Estimates, from a fitted model

Columns: ML-estimated fundamental band gap [electronvolts]; ML-estimated dielectric constant ε_∞; ML-estimated volume per atom [Å³]; ML-estimated hardness [GPa]; ML-estimated Young's modulus [gigapascals]
Zn<sub>0.92</sub>Cd<sub>0.08</sub>In<sub>2</sub>Se<sub>4</sub> = 1.83 6.7 27 2.0 50
Cc Li0.1Cu1.9SnS3 = 1.03 9.5 20 2.7 65
CaSrZnN<sub>2</sub> = 1.89 5.5 17.3 5.5 110
Na<sub>2</sub>AgSbS<sub>3</sub> = 2.13 5.7 23 1.1 30
P2<sub>1</sub> Ba<sub>0.4</sub>Sr<sub>1.6</sub>AsPSe<sub>5</sub> = 1.98 6.2 28 1.9 40
KHo<sub>0.7</sub>Er<sub>0.3</sub>S<sub>2</sub> = 3.86 4.51 25 2.1 74
EuHg<sub>0.96</sub>Ba<sub>0.04</sub>GeS<sub>4</sub> = 2.36 5.8 24 1.9 49
EuMgSiS<sub>4</sub> = 2.65 4.55 23 2.7 62
Ca0.58Zn0.42MnO3 = 1.55 5.5 10.7 9 180
Bi<sub>2</sub>O<sub>2.97</sub>S<sub>0.03</sub> = 2.90 6.0 16.6 3.0 73
EuAsO<sub>3</sub> = 2.28 4.55 13.9 6.0 120
LaCdCO = 1.96 6.4 17.6 4.1 100
Pnma La<sub>2</sub>SnS<sub>4</sub> = 1.96 8.4 24 2.2 77
Ce<sub>0.71</sub>Sm<sub>0.29</sub>O<sub>1.9</sub> = 3.14 5.2 13.6 8 210
Zn<sub>0.99</sub>Ga<sub>0.04</sub>P<sub>0.01</sub>Se<sub>0.96</sub> = 2.54 6.1 23 1.7 73
Cd<sub>6</sub>Ge<sub>2</sub>NF<sub>0.8</sub>H<sub>0.2</sub> = 0.76 10.7 19.4 2.3 55